Estimated by a model fitted to DFT

{"compound": "CaF2", "space_group": "Fm-3m", "system": "Sc migration by the vacancy mechanism, fluorite-type, on Ca's site, paired with a vacancy of Ca, charge -1", "method": "ML-predicted r²SCAN", "migration barrier [eV]": 2.43}
{"compound": "TaN", "space_group": "P-6m2", "system": "I migration by the vacancy mechanism, WC-type, on Ta's site, paired with a vacancy of Ta", "method": "ML-r²SCAN", "migration barrier [eV]": 4.04}
{"compound": "monoclinic HfO2", "space_group": "P21/c", "system": "interstitial palladium (Pd_{i}) diffusion, triply positive", "method": "ML-estimated r²SCAN", "migration barrier [eV]": 3.47}
{"compound": "cuprite Cu2O", "space_group": "Pn-3m", "system": "interstitial cobalt (Co_{i}) diffusion, doubly positive", "method": "surrogate r²SCAN", "migration barrier [eV]": 0.61}
{"compound": "ZrO2", "space_group": "P21/c", "system": "Ru migration by the interstitial mechanism, monoclinic, charge 0", "method": "ML-estimated HSE06", "migration barrier [eV]": 2.57}
{"compound": "rock-salt MgO", "space_group": "Fm-3m", "system": "interstitial platinum (Pt_{i}) diffusion, net charge 0", "method": "ML-estimated r²SCAN", "migration barrier [eV]": 1.05}
{"compound": "LaAlO3", "space_group": "R-3c", "system": "Ba migration by the interstitial mechanism, rhombohedral, charge +2", "method": "ML-estimated HSE06", "migration barrier [eV]": 1.52}
{"compound": "HfZrO4", "space_group": "Pc", "system": "Ca migration by the interstitial mechanism, ordered ferroelectric, charge +2", "method": "ML-r²SCAN", "migration barrier [eV]": 2.11}